Estimated by a model fitted to DFT

{"compound": "PrMg(100) (Pm-3m)/Rb3AuO(100) (Pm-3m) junction", "method": "surrogate r2SCAN+rVV10", "remark": "this method failed a lab check: work of separation", "work of separation per unit area [J/m^2]": 0.98}
{"compound": "ZrSi(001) (Cmcm)/Pd(111) (Fm-3m) junction", "method": "surrogate r2SCAN+rVV10", "work of separation per unit area [J/m^2]": 4.26}
{"compound": "Fm-3m LaTe(100) on C2/m TaSb2(20-1)", "method": "surrogate r2SCAN+rVV10", "work of separation per unit area [J/m^2]": 1.42}
{"compound": "Ir3Si(110) (I4/mcm)/TiSb2(101) (I4/mcm) junction", "method": "surrogate r2SCAN+rVV10", "work of separation per unit area [J/m^2]": 4.13}
{"compound": "Cu3TaTe4(100) (P-43m)/KTaO3(110) (Pm-3m) junction", "method": "surrogate r2SCAN+rVV10", "work of separation per unit area [J/m^2]": 0.66}
{"compound": "P63/mmc Zr2N2S(0001) on Fm-3m Li2O(111)", "method": "surrogate r2SCAN+rVV10", "work of separation per unit area [J/m^2]": 0.65}
{"compound": "MnP-type PdSi(111)/Os(0001) interface", "method": "surrogate r2SCAN+rVV10", "remark": "this method has passed no lab check, and failed one on pairs that react", "interface separation energy [J/m^2]": 3.95}
{"compound": "CaSb2O6(10-12) (P-31m)/Ca2PI(0001) (R-3m) junction", "method": "surrogate r2SCAN+rVV10", "work of separation per unit area [J/m^2]": 0.28}
{"compound": "rock salt-type LiCl(110)/Ir(111) interface", "method": "surrogate r2SCAN+rVV10", "remark": "this method failed a lab check: a work of adhesion's change between two substrates", "interface separation energy [J/m^2]": 0.63}
{"compound": "LaZn(110) (Pm-3m)/LiAlGe(110) (F-43m) junction", "method": "surrogate r2SCAN+rVV10", "remark": "this method failed a lab check: work of separation", "work of separation per unit area [J/m^2]": 1.75}
{"compound": "C(0001) (P63/mmc)/Ca3BN3(110) (P4/mmm) junction", "method": "surrogate r2SCAN+rVV10", "remark": "this method failed a lab check: work of separation", "work of separation per unit area [J/m^2]": 0.36}
{"compound": "P-6m2 WC(10-10) on P212121 As2O5(100)", "method": "surrogate r2SCAN+rVV10", "remark": "this method failed a lab check: work of separation", "work of separation per unit area [J/m^2]": 1.64}
{"compound": "rock salt-type NbC(001)/Au(111) interface", "method": "surrogate r2SCAN+rVV10", "remark": "this method has passed no lab check, and failed one on pairs that react", "interface separation energy [J/m^2]": 1.7}
{"compound": "Im-3m Li(111) on P212121 BeO2H2(011)", "method": "surrogate r2SCAN+rVV10", "remark": "this method failed a lab check: work of separation", "work of separation per unit area [J/m^2]": 0.7}
{"compound": "CaTi2O4(010) (Cmcm)/ZnGeN2(100) (Pna21) junction", "method": "surrogate r2SCAN+rVV10", "remark": "this method failed a lab check: work of separation", "work of separation per unit area [J/m^2]": 2.42}
{"compound": "WC-terminated ζ-Fe2N-type W2C(110)/Pb(111) interface", "method": "surrogate r2SCAN+rVV10", "remark": "this method has passed no lab check, and failed one on pairs that react", "interface separation energy [J/m^2]": 1.93}